ML estimates for known or invented materials (not first-principles results)

Q: What does ML-r2SCAN+rVV10 give for monolayer MoSe2 on VTe2?
A: The work per unit area to rigidly separate the interface is 0.30 J/m².

Task: estimate the ML-r2SCAN+rVV10 result for monolayer BiOBr on TiS2.
Answer: work per unit area to rigidly separate the interface 0.23 J/m²

Task: estimate the ML-r2SCAN+rVV10 result for ML α-In$_{2}$Se$_{3}$ (octahedral In down) in contact with Pb(110).
Answer: work per unit area to rigidly separate the interface 0.55 J/m²

Q: What does ML-r2SCAN+rVV10 give for ML SnSe$_{2}$ in contact with Cu(111)?
A: The work per unit area to rigidly separate the interface is 1.80 J/m².